Estimates, from a fitted model

# ML-estimated bulk modulus [GPa]; ML-estimated Young's modulus [GPa]
SmOF is 131 168
Pr2Y3Fe2B3O15 is 163 169
Mn0.94Sb0.7P0.3 is 42.2 101
TiGeO4 is 215 262
LiCdNi2F7 is 85 91
RbNa2BN2 is 43.2 47.7
Tb2Si2Ru3 is 143 166
Fe2Cr0.935O4.408F1.6H0.4 is 99 126
Ba2.9Ca0.1MoNbO8.5 is 73 109
Zr3Ni4Bi4 is 95 121
In0.29Ga0.71PO4 is 59 89
MnGe3Rh (space group I4mm, no. 107) is 123 148
LiNb0.08Ta0.92O3 is 136 202
K2Co2O3 is 48.6 48.8
Al1.7Ga0.3O3 (space group R-3c) is 249 396
Er5Mo2O12 is 159 192
Fe0.3Co0.7GeO3 (space group C2/c, no. 15) is 136 135
Co(IO3)3 is 35.0 53
InOCl is 37.2 56
CoFeRuPt is 217 234
PbSn0.3Mn0.7O3 is 94 115
AsF7Na2 is 23.2 28.9
Co2Mo3S8 is 80 117
BaMnH9 is 27.2 47.2